These calculated values have been blurred a little, so none is exact

Calculations on barium at the zirconium position in monoclinic ZrO2 [P2_1/c] with approximate HSE06 hybrid DFT (remark: the host may rearrange around Ba_Zr(+2); the host may rearrange around Ba_Zr(+1); a lower state of Ba_Zr(+1) may be missing; a lower state of Ba_Zr(+2) may be missing) yield a (1+/2+) CTL above the VBM of 0.3 eV.